Machine-learned estimates follow: all values approximate what the named method would give, and none is a calculation or measurement. Some random noise has been added.

In this work, the defect binding energy (pair and separate parts all uncharged, positive means bound) for substitutional Ti on the Ge site paired with Na at a site normally held by Ge at nearest-neighbour distance in Ge (Fd-3m) at the ML-estimated HSE06 level is 2.1 eV.
For silicon with one Pd atom in an interstitial position sitting right next to Sb at a site normally held by Si, we find the ML-estimated HSE06 neutral-pair binding energy (positive when the pair is more stable than its separate neutral parts) to be 0.7 eV.
The ML-estimated HSE06 total association energy (energy released when the vacancy and all dopants come together, all species neutral) for a monovacancy with two Bi and two Se substituted in its first shell in Si is 9.17 eV.
With exchange and correlation described by ML-estimated HSE06, the binding energy (energy released when two neutral defects form a neutral pair) for vanadium at an interstitial site as a nearest neighbour of substitutional Mg in Ge (Fd-3m) is 2.1 eV.
What does ML-estimated HSE06 give for the pair binding energy (neutral charge states, negative if unbound) of SiGe with one Mg atom in place of a host Ge atom sitting right next to Cr at a site normally held by Si? 1.18 eV.
Entry for SiGe with Sn occupying one Si site sitting right next to substitutional Zn on the Si site: ML-estimated HSE06 neutral-pair binding energy (positive when the pair is more stable than its separate neutral parts) = 0.7 eV.
For a vacancy with four P on neighbouring lattice sites in germanium, the total complex binding energy (summed formation energies of the neutral constituents minus that of the neutral cluster) expected from ML-estimated HSE06 is 5.5 eV.
At the ML-estimated HSE06 level, the defect-defect binding energy for germanium with interstitial Cl sitting right next to the Li_i defect (remark: all defects neutral) is 0.3 eV.
The binding energy (separated minus paired, all defects neutral) that ML-estimated HSE06 assigns to the nearest-neighbour pair of substitutional Sc on the Si site and interstitial Nb in silicon is about 2.3 eV.
Note on a vacant site bordered by three Ga in substitutional positions in Si (remark: all defects neutral): overall binding energy with ML-estimated HSE06 is about 4.0 eV.
